Neural-network predictions for materials that may not exist:

[ML-HSE] a-SiAlSrON (22.6 at.% Si, 10.5 at.% Al, 7.3 at.% Sr, 42.3 at.% O and 17.3 at.% N) (remark: a learned potential made the glass): estimated bandgap energy with band tails included = 4.39 eV
[ML-r2SCAN with HSE06 band edges] ZrVSi/ZnO(000-1) Schottky junction (remark: this method failed a lab check): n-type Schottky barrier height = 0.18 eV
[ML-r2SCAN+rVV10 with HSE06 band edges] cubic Ge(110) with a rock-salt HoS(100) overlayer (remark: this method failed a lab check; 4f levels left out): n-type Schottky barrier height = 1.01 eV
[ML-r²SCAN] Sc2PdPt2 (P213, no. 198): unscreened plasma frequency = 2.48 eV
[ML-r2SCAN+rVV10 with HSE06 band edges] C2/c Nb2O5(100) on Fm-3m SrO(100): barrier height for holes going from the film to the substrate = -0.91 eV
[ML-r²SCAN] amorphous SiO2/HfO2 gate stack with 75% Sn–25% Zr oxide dipole layer (remark: a learned potential made the glass; this method failed a lab check; the HfO2 is largely crystalline): shift in threshold voltage = -0.057 V
[ML-r2SCAN+rVV10] amorphous titanium tantalum germanium zirconium oxide (Ta/(Ti+Ta+Ge+Zr) = 0.27, Ge/(Ti+Ta+Ge+Zr) = 0.17, Zr/(Ti+Ta+Ge+Zr) = 0.04) (remark: a learned potential made the glass): formation energy = -2.95 eV atom⁻¹
[an ML model of a learned potential] amorphous yttrium aluminum silicon scandium oxide (Al/(Y+Al+Si+Sc) = 0.29, Si/(Y+Al+Si+Sc) = 0.21, Sc/(Y+Al+Si+Sc) = 0.15): dens. = 3.83 g/cm³
[an ML model of the study of adsorption in HSE06+D4 (starting from r2SCAN's structures)] VZn4Bi2PO12 (P-1, no. 2), (1 0 2)-oriented surface: ΔE_ads(H2O) at the HSE06-D4 level = -0.99 eV
[ML-HSE06 on a learned potential's paths] Li4Ta3SbO12 (R3), Li migration by the vacancy mechanism, charge: 1, path: the easiest: migration barrier = 1.34 eV
[ML-r2SCAN+rVV10] bilayer InSe (remark: this method failed a lab check): ideal work of separation = 0.240 J/m^2
[ML-r²SCAN] Ta3SI3Br4 (P3m1, no. 156): estimated bandgap energy = 1.02 eV